Estimated by a model fitted to DFT

Formula; Symmetry; System; Method; Remark; Result
cubic GaAs; -; La_Ga-Na_Ga pair; ML-HSE06; shallow levels aren't counted; E(-1/-2) − E_VBM 0.39 eV
C-type Y2O3; -; first-neighbour pair formed by Mo on the Y sublattice and one K atom in an interstitial position; estimated HSE06; shallow levels aren't counted; ε(-1/-2) − E_V 5.51 eV
diamond cubic Si; -; P-on-Si substitution adjacent to an interstitial Na atom; ML-estimated HSE06; -; neutral-state association energy 0.07 eV
wurtzite AlN; P63mc; nearest-neighbor pair of substitutional tin on the aluminum sublattice and substitutional carbon on the nitrogen sublattice; surrogate HSE06; -; binding energy in the neutral charge state 4.42 eV
Ti; -; Hf_Ti-V_Ti pair, hcp; ML-estimated r2SCAN; -; migration barrier 0.66 eV
h-BN; P63/mmc; C on B's site next to interstitial vanadium (V, which isn't a vacancy); ML-estimated HSE06; shallow levels aren't counted; (1+/0) level relative to the valence band maximum 3.7 eV
tetragonal SrTiO3; I4/mcm; vacant O site and substitutional Re on the Ti site side by side; ML-HSE06; -; binding energy with pair and constituents neutral 0.3 eV
4H-SiC; -; Li_i interstitial beside a B_Si substitution; ML-HSE06; -; E_B (neutral) 4.13 eV
β-Ga2O3; -; Sn-on-Ga substitution adjacent to the Ga interstitial; ML-estimated HSE06; -; binding energy associated with Sn_Ga(+1) + Ga_i(+1) + 2 e⁻ → Sn_Ga–Ga_i(0) -0.23 eV
hexagonal GeO2; -; H_i-Ni_i complex; ML-HSE06; -; binding energy (positive if they attract) (Fermi level at the conduction band's bottom) 0.63 eV
rhombohedral LaAlO3; R-3c; Fe atom at an interstitial site beside Si substituting for Al; ML-HSE06; -; binding energy of the complex formed via Si_Al(+1) + Fe_i(+3) → Si_Al–Fe_i(+4) -0.32 eV
orthorhombic Si2N2O; -; interstitial K immediately neighbouring the N-on-O substitution; estimated HSE06; -; binding energy (positive if they attract) (N_O(0) + K_i(+1) → N_O–K_i(+1)) 0.17 eV
molybdenite (MoS2); P63/mmc; S on Mo's site next to interstitial H; surrogate HSE06; -; binding energy (positive if they attract) (Fermi level at the valence band's top) 0.82 eV
bixbyite In2O3; -; Be_In-Na_i complex; surrogate HSE06; -; E_B (neutral) 2.42 eV
baddeleyite (ZrO2); -; first-neighbour pair formed by a single Ni interstitial and the Co_i defect; estimated HSE06; shallow levels aren't counted; (+3/+2) level measured from the valence band maximum 2.46 eV
wurtzite BeO; -; Na on Be's site next to interstitial Co; ML-estimated HSE06; -; binding energy (attraction positive) for Na_Be(0) + Co_i(+2) → Na_Be–Co_i(+2) 2.2 eV